Estimates, from a fitted model

Students should remember that Ga9Al4N13 has an ML-estimated band gap of 4.0 eV.